Machine-learning estimates for possibly hypothetical materials:

formula	method	minimum distance across the interface d_min [Å]
NaCl-type NaI(110) deposited on grossite CaAl4O7(110)	ML-r2SCAN+rVV10	2.2
trigonal SiO2(01-11) deposited on cubic CaSe(100)	ML-r2SCAN+rVV10	2.2
hexagonal Nb3S4(10-10) deposited on tetragonal Fe2B(211)	ML-r2SCAN+rVV10	2.2
Pmmm KAuO2(011) on Pnma K2SO4(001)	ML-r2SCAN+rVV10	2.6
I41/amd TbPO4(100) on Fm-3m Co(111)	ML-r2SCAN+rVV10	2.1
rhombohedral double perovskite Ba2BiSbO6(10-14) deposited on cubic Ge(110), coincidence cell 2	ML-r2SCAN+rVV10	1.8
tetragonal Ti3Ge(110) deposited on rhombohedral B6As(0001)	ML-r2SCAN+rVV10	2.2
orthorhombic Ag2SO4(111) deposited on orthorhombic Cu2SnTe3(010)	ML-r2SCAN+rVV10	2.1
TiSi2(010) [Cmcm] deposited on tetragonal SnO2(110)	ML-r2SCAN+rVV10	1.9
tetragonal GeO2(100) deposited on tetragonal CuMnAs(001)	ML-r2SCAN+rVV10	2.0
orthorhombic LaInO3(100) deposited on hexagonal MoN(10-10)	ML-r2SCAN+rVV10	2.0
cubic CuCl(110) deposited on tetragonal Mn2Au(001)	ML-r2SCAN+rVV10	2.4
tetragonal MnAl(001) deposited on monoclinic Ba2TiO4(001), coincidence cell 2	ML-r2SCAN+rVV10	1.9
Pm-3m TbHg(110) on P63/mcm Zr5Al3C(10-10), fit 2	ML-r2SCAN+rVV10	2.8
cubic CaS(100) deposited on tetragonal ZnGa2S4(100)	ML-r2SCAN+rVV10	3.1
emplectite BiCuS2(001) deposited on orthorhombic CuSe2(101)	ML-r2SCAN+rVV10	2.4